LiHfSi$_{8}$N$_{12}$ (#15)
functional: ML-r2SCAN
E$_{f}$: -1.30 eV atom⁻¹

intermetallic Ta$_{2}$Nb$_{2}$OsRu$_{3}$ (#47)
functional: ML-r2SCAN
E$_{f}$: -0.33 eV atom⁻¹